Estimated by a model fitted to DFT

Crystal & Case & Functional & Remark & Transition level below conduction band (0/-2) [eV] \\
\hline
4H-SiC & Te on Si's site next to interstitial O & ML-HSE06 & shallow levels aren't counted & 0.11 \\